{"formula": "L12 VRh₃(110)/wurtz-stannite Cu₂HgSiS₄(010) interface", "xc": "ML-r2SCAN+rVV10 with HSE06 band edges", "remark": "this method failed a lab check", "electron Schottky barrier [eV]": 0.74}
{"formula": "Ta₄Yb₃Ca₉", "sg": "No. 225", "case": "(110) surface", "xc": "ML-r2SCAN+rVV10", "work function Φ [eV]": 2.95}
{"formula": "WScBa₂O₆", "sg": "No. 225", "case": "Va_O⁰, O-rich", "xc": "ML-DFT (r2SCAN)", "defect formation energy [eV]": 6.51}
{"formula": "As₂Mg₂O₈(OH)₂·H₂O", "sg": "No. 18", "case": "(010) surface", "xc": "ML-r2SCAN+U+rVV10", "VBM depth below vacuum [eV]": 7.57}